# Surrogate-model predictions for real and hypothetical materials (not simulated directly)

formula & space group & case & functional & remark & result \\
\hline
AsPS5 & Cmcm, no. 63 & (010)-oriented surface & ML-r²SCAN+D4 & - & surface energy 0.10 J/m2 \\
ZrSe3 & P21/m & F on Se's site, in the growth that favours it most & ML-r²SCAN+rVV10 with HSE06 band edges & further charges may be stable & formation energy with Fermi level in mid gap 1.19 eV \\
In2GaSb2AsSe2 & R3m, no. 160 & - & ML-r²SCAN+rVV10 & - & bulk modulus 32.9 GPa \\
Mg3V2O8 & R-3m, no. 166 & Li_Mg defect & ML-r²SCAN with HSE06 band edges & further charges may be stable & transition level above valence band (0/-1) 1.04 eV \\
Mg6Pd5Sb & Immm & (112) surface & ML-r2SCAN & - & surface energy 0.92 J/m2 \\
HfFeCoSi2 & I-4m2, no. 119 & (001)-oriented surface & ML-r2SCAN & - & work function 3.47 eV \\
V4WS8 & P6_3/mmc, no. 194 & tungsten–vanadium anti-site defect pair, charge: 0 & ML-r2SCAN & - & energy to exchange two nearby atoms 0.76 eV \\
HfO2/crystalline Ti3TaC4 interface, with 7 O/nm² at the interface & - & - & ML-r2SCAN & a learned potential made the glass & unrelaxed work of separation 2.84 J/m² \\